Predictions of a model fitted to DFT for known or invented materials

Q: What does ML-DFT-r2SCAN give for a single copper impurity atom in Hf in P6/mmm?
A: The heat of solution ΔH_sol from the pure element is 0.66 eV.

Task: estimate the ML-DFT-r2SCAN result for a single silicon impurity atom in fcc Pd.
Answer: heat of solution ΔH_sol from the pure element -1.83 eV

Task: estimate the ML-DFT-r2SCAN result for a single copper impurity atom in Ag in P6_3/mmc.
Answer: heat of solution ΔH_sol from the pure element 0.44 eV

Q: What does ML-DFT-r2SCAN give for a single silicon impurity atom in face-centered cubic Al?
A: The heat of solution ΔH_sol from the pure element is 0.66 eV.